Rough figures, taken from calculations and perturbed at random

Calculations on interstitial nitrogen in monoclinic hafnium dioxide [P2$_{1}$/c] with approximate HSE (remark: N_i can rearrange into a lower defect) yield a (0/1+) charge transition level above the VBM of 2.37 eV.
Calculations on migration of the $\mathrm{Ga_{Ta}}$–$\mathrm{V_{Ta}}$ pair in tantalum monocarbide [Fm$\bar{3}$m] (rock-salt) with approximate r²SCAN (remark: The lowest form has the vacancy as far from the guest as the definition allows, so they may repel, and be kept together only by the definition) yield a three-dimensional migration energy of 4.51 eV.
With approximate HSE, we obtain for the complex formed by a germanium atom occupying an yttrium lattice site and the oxygen self-interstitial in cubic yttrium(III) oxide [Ia$\bar{3}$] (remark: the host may rearrange around Ge_Y–O_i(+3)) a pair binding energy ($\mathrm{Ge_{Y}}^{•}$ + $\mathrm{O_{i}}^{••}$ ⇌ ($\mathrm{Ge_{Y}}$–$\mathrm{O_{i}}$)$^{•••}$, energy cost of separating the pair) of 0.83 eV.
Calculations on the complex formed by a silicon atom occupying an aluminum lattice site and an arsenic vacancy in zinc-blende aluminium arsenide [F$\bar{4}$3m] with approximate HSE (remark: Si_Al–v_As can rearrange into a lower defect) yield a pair binding energy (neutral defects, energy cost of separating the pair) of 1.32 eV.
Calculations on B on Si's site next to F on O's site in HfSiO4 [I41/amd] with approximate HSE yield a (2-/0) charge transition level above the VBM of 6.9 eV.
With approximate HSE, we obtain for the complex formed by a beryllium atom occupying an indium lattice site and a beryllium atom occupying an indium lattice site in zinc-blende indium(III) phosphide [F$\bar{4}$3m] a pair binding energy ($\mathrm{Be_{In}}$′ + $\mathrm{Be_{In}}$′ ⇌ ($\mathrm{Be_{In}}$–$\mathrm{Be_{In}}$)′′, energy cost of separating the pair) of -1.07 eV.
Calculations on the complex formed by a gallium atom occupying a silicon lattice site and a germanium atom occupying a silicon lattice site in α-quartz silicon dioxide [P3$_{2}$21] with approximate HSE yield a pair binding energy ($\mathrm{Ga_{Si}}$′ + $\mathrm{Ge_{Si}}^{×}$ ⇌ ($\mathrm{Ga_{Si}}$–$\mathrm{Ge_{Si}}$)′, energy cost of separating the pair) of 0.04 eV.
Calculations on the complex formed by substitutional nitrogen and substitutional silicon in cubic diamond (carbon) with approximate HSE yield a (0/1+) charge transition level above the VBM of 3.13 eV.
With approximate HSE, we obtain for the complex formed by a carbon atom occupying an aluminum lattice site and a lanthanum atom occupying an aluminum lattice site in sapphire (aluminium oxide) a (2-/1-) charge transition level above the VBM of 6.14 eV.
Calculations on Li on Al's site next to O on N's site in wurtzite AlN [P63mc] with approximate HSE yield a pair binding energy (neutral defects, energy cost of separating the pair) of 5.52 eV.
Calculations on Cu on Ga's site next to In on Ga's site in zinc-blende GaAs [F-43m] with approximate HSE yield a pair binding energy ($\mathrm{Cu_{Ga}}^{×}$ + $\mathrm{In_{Ga}}^{×}$ ⇌ ($\mathrm{Cu_{Ga}}$–$\mathrm{In_{Ga}}$)$^{×}$, energy cost of separating the pair) of 0.05 eV.
Calculations on the complex formed by a fluorine atom occupying an oxygen lattice site and a zirconium atom occupying a scandium lattice site in cubic scandium(III) oxide with approximate HSE yield a (0/1+) charge transition level above the VBM of 4.72 eV.
Calculations on the complex formed by an oxygen atom occupying a nitrogen lattice site and a phosphorus atom occupying a silicon lattice site in beta-trisilicon tetranitride with approximate HSE (remark: the host may rearrange around O_N(-1)) yield a pair binding energy ($\mathrm{O_{N}}$′ + $\mathrm{P_{Si}}^{•}$ ⇌ ($\mathrm{O_{N}}$–$\mathrm{P_{Si}}$)$^{×}$, energy cost of separating the pair) of 2.73 eV.
With approximate HSE, we obtain for the complex formed by a carbon atom occupying an oxygen lattice site and a lithium atom occupying a gallium lattice site in beta-gallia (remark: C_O–Li_Ga(+4) has rearranged away from the named sites; C_O(+5) may not be converged) a pair binding energy (Fermi level at the host's own trapped hole's level, energy cost of separating the pair) of 5.77 eV.
Calculations on the complex formed by a gallium atom occupying a silicon lattice site and a silicon vacancy in 4H-carborundum with approximate HSE (remark: Ga_Si–v_Si can rearrange into a lower defect; v_Si can rearrange into a lower defect) yield a pair binding energy ($\mathrm{Ga_{Si}}$′ + $\mathrm{V_{Si}}$′ ⇌ ($\mathrm{Ga_{Si}}$–$\mathrm{V_{Si}}$)′′, energy cost of separating the pair) of -0.09 eV.
Calculations on Au on Si's site next to C on Si's site in diamond cubic Si [Fd-3m] with approximate HSE (remark: at or just beyond a band edge in HSE06) yield a (2-/1-) charge transition level above the VBM of 1.62 eV.
With approximate HSE, we obtain for the complex formed by a carbon atom occupying a sulfur lattice site and a molybdenum atom occupying a tungsten lattice site in 2H-tungsten disulphide [P6$_{3}$/mmc] a (2-/1-) charge transition level above the VBM of 1.31 eV.
With approximate HSE, we obtain for the complex formed by a carbon atom occupying an oxygen lattice site and a calcium atom occupying a zirconium lattice site in baddeleyite (zirconium oxide) a pair binding energy ($\mathrm{C_{O}}$′′ + $\mathrm{Ca_{Zr}}$′′ ⇌ ($\mathrm{C_{O}}$–$\mathrm{Ca_{Zr}}$)′′′′, energy cost of separating the pair) of -1.39 eV.
Calculations on the complex formed by an aluminum atom occupying a hafnium lattice site and an oxygen vacancy in hafnium zirconate [Pc] (chemically ordered alloy) with approximate HSE yield a (1-/0) charge transition level above the VBM of 4.47 eV.
Calculations on the complex formed by a fluorine atom occupying a sulfur lattice site and a sulfur vacancy in molybdenite (molybdenum(IV) sulfide) [P6$_{3}$/mmc] with approximate HSE (remark: F_S–v_S(+1) has its parts in two layers) yield a pair binding energy ($\mathrm{F_{S}}^{•}$ + $\mathrm{V_{S}}^{×}$ ⇌ ($\mathrm{F_{S}}$–$\mathrm{V_{S}}$)$^{•}$, energy cost of separating the pair) of 0.13 eV.
Calculations on the complex formed by a fluorine atom occupying an oxygen lattice site and a gallium atom occupying a tin lattice site in tetragonal rutile stannic oxide with approximate HSE yield a pair binding energy (neutral defects, energy cost of separating the pair) of 2.77 eV.
Calculations on the complex formed by a nitrogen atom occupying an oxygen lattice site and an oxygen vacancy in alpha-quartz germanium oxide [P3$_{1}$21] with approximate HSE (remark: N_O–v_O(+2) has rearranged away from the named sites; a lower state of N_O–v_O(+2) may be missing) yield a pair binding energy ($\mathrm{N_{O}}^{×}$ + $\mathrm{V_{O}}^{••}$ ⇌ ($\mathrm{N_{O}}$–$\mathrm{V_{O}}$)$^{••}$, energy cost of separating the pair) of 0.41 eV.
With approximate r²SCAN, we obtain for migration of the $\mathrm{Cu_{Al}}$–$\mathrm{V_{Al}}$ pair in aluminium [Fm$\bar{3}$m] (fcc) a three-dimensional migration energy of 0.52 eV.
With approximate HSE, we obtain for the complex formed by a nitrogen atom occupying a phosphorus lattice site and a nitrogen atom occupying a phosphorus lattice site in zinc-blende gallium(III) phosphide [F$\bar{4}$3m] a pair binding energy (neutral defects, energy cost of separating the pair) of 0.02 eV.
With approximate HSE, we obtain for Nb on Ti's site next to a vacancy of O in anatase TiO2 [I41/amd] (remark: at or just beyond a band edge in HSE06) a (2+/3+) charge transition level above the VBM of 3.37 eV.
With approximate HSE, we obtain for the complex formed by a hafnium atom occupying a lanthanum lattice site and a zirconium atom occupying a lanthanum lattice site in hexagonal lanthanum(III) oxide [P$\bar{3}$m1] a pair binding energy ($\mathrm{Hf_{La}}^{•}$ + $\mathrm{Zr_{La}}$′ ⇌ ($\mathrm{Hf_{La}}$–$\mathrm{Zr_{La}}$)$^{×}$, energy cost of separating the pair) of 0.85 eV.